# Surrogate-model predictions for materials that may not exist

ML-r2SCANh gives Li4US5 (I4/m) a formation energy from the elements of -1.49 eV atom⁻¹.
ML-r2SCAN+rVV10 predicts that V3Te6Mo2Se10 (P63/mmc) has a formation energy from the elements of -0.51 eV atom⁻¹.